Estimates from a network trained on simulations for possibly hypothetical materials (not simulated directly):

[ML-DFT (r2SCAN)] C₁₄H₁₇N₅O (C2): mean lattice thermal conductivity with one isotope of each element at 300 K by the Boltzmann equation in r2SCAN = 1.6 W/(m K)
[ML-DFT (r2SCAN)] Ba₃MoO₆ (R3̄): mean lattice thermal conductivity with one isotope of each element at 300 K by the Boltzmann equation in r2SCAN = 2.7 W/(m K)
[ML-DFT (r2SCAN)] Y₈Sc₇SbO₂₄ (P1̄), at T = 300 K: isotopically pure lattice thermal conductivity = 3.0 W/(m K)
[ML-DFT (r2SCAN)] Cs₂Sr₃CeIn₂Ga₂O₁₂ (P2₁/c), temperature: 300: mean lattice thermal conductivity with one isotope of each element at 300 K by the Boltzmann equation in r2SCAN = 1.9 W/(m K)